Machine-learning estimates, not calculations

formula & functional & remark & result \\
\hline
C2/m CoGe(001) on Cmcm LaRh(010) & ML-r2SCAN+rVV10 & - & ideal work of separation (W$_{sep}$) 2.69 J/m² \\
Pm-3m YbIn(110) on C2221 Y3TaO7(100) & ML-r2SCAN+rVV10 & this method failed a lab check: work of separation & ideal work of separation (W$_{sep}$) 1.63 J/m² \\
Fd-3m Bi2Ru2O7(111) on P63/mmc Pr(0001) & ML-r2SCAN+rVV10 & - & ideal work of separation (W$_{sep}$) 4.62 J/m² \\
cubic Yb (111) on top of orthorhombic CoGe$_{2}$ (111) & ML-r2SCAN+rVV10 & - & ideal work of separation (W$_{sep}$) 2.33 J/m² \\
P63/mmc V2AlC(0001) on Fd-3m Si(111) & ML-r2SCAN+rVV10 & this method failed a lab check: work of separation & ideal work of separation (W$_{sep}$) 3.95 J/m² \\
cubic Ta (100) on top of cubic SrPd$_{2}$ (111) & ML-r2SCAN+rVV10 & - & ideal work of separation (W$_{sep}$) 2.62 J/m² \\
I4/mcm W5Si3(110) on I4/mmm HfH2(101) & ML-r2SCAN+rVV10 & - & ideal work of separation (W$_{sep}$) 3.3 J/m² \\
tetragonal MnPt (001) on top of tetragonal ZnIn$_{2}$Te$_{4}$ (001) & ML-r2SCAN+rVV10 & this method failed a lab check: work of separation & ideal work of separation (W$_{sep}$) 1.82 J/m² \\
P63mc MgTe(10-10) on P-3m1 Ag2BaS2(0001) & ML-r2SCAN+rVV10 & - & ideal work of separation (W$_{sep}$) 0.77 J/m² \\
cubic VH$_{2}$ (111) on top of cubic Ti$_{3}$AlC (111) & ML-r2SCAN+rVV10 & - & ideal work of separation (W$_{sep}$) 3.87 J/m² \\
cubic TiRu (110) on top of tetragonal OsAl$_{2}$ (001) & ML-r2SCAN+rVV10 & this method failed a lab check: work of separation & ideal work of separation (W$_{sep}$) 3.87 J/m² \\
TiAl (101)/ZnAl$_{2}$O$_{4}$ (001) stack & ML-r2SCAN+rVV10 & this method failed a lab check: a work of adhesion's change between two substrates & separation work 1.47 J/m² \\
cubic cesium hexachloroplatinate (111) with an orthorhombic scandium monosilicide (010) overlayer & ML-r2SCAN+rVV10 & this method failed a lab check: work of separation & ideal work of separation (W$_{sep}$) 1.28 J/m² \\
hexagonal MoP (0001) on top of trigonal TiTe$_{2}$ (0001) & ML-r2SCAN+rVV10 & - & ideal work of separation (W$_{sep}$) 2.31 J/m² \\
cubic LuMg (111) on top of tetragonal IrO$_{2}$ (110) & ML-r2SCAN+rVV10 & - & ideal work of separation (W$_{sep}$) 5.47 J/m² \\
tetragonal TiAl$_{3}$ (001) on top of tetragonal Pd$_{4}$S (100) & ML-r2SCAN+rVV10 & - & ideal work of separation (W$_{sep}$) 4.86 J/m² \\
tetragonal Ni$_{3}$P (110) on top of cubic LiGa (111) & ML-r2SCAN+rVV10 & - & ideal work of separation (W$_{sep}$) 1.85 J/m² \\
cubic PtP$_{2}$ (110) on top of tetragonal SnO$_{2}$ (100) & ML-r2SCAN+rVV10 & - & ideal work of separation (W$_{sep}$) 1.46 J/m² \\
orthorhombic Y$_{4}$C$_{5}$ (010) on top of cubic V (110) & ML-r2SCAN+rVV10 & - & ideal work of separation (W$_{sep}$) 4.24 J/m² \\
tetragonal HfO$_{2}$ (100) on top of tetragonal ZrGeO$_{4}$ (112) & ML-r2SCAN+rVV10 & - & ideal work of separation (W$_{sep}$) 1.3 J/m² \\
cubic ErMg (110) on top of monoclinic NdS$_{2}$ (100) & ML-r2SCAN+rVV10 & this method failed a lab check: work of separation & ideal work of separation (W$_{sep}$) 1.77 J/m² \\
tetragonal Ta$_{3}$B$_{2}$ (100) on top of orthorhombic SrCaGe (101) & ML-r2SCAN+rVV10 & this method failed a lab check: work of separation & ideal work of separation (W$_{sep}$) 2.36 J/m² \\
rhombohedral RbLuS$_{2}$ (10$\bar{1}$4) on top of tetragonal PbTiO$_{3}$ (210) & ML-r2SCAN+rVV10 & - & ideal work of separation (W$_{sep}$) 1.5 J/m² \\
cubic TbMg (111) on top of monoclinic Ta$_{2}$O$_{5}$ (100) & ML-r2SCAN+rVV10 & this method failed a lab check: work of separation & ideal work of separation (W$_{sep}$) 2.39 J/m² \\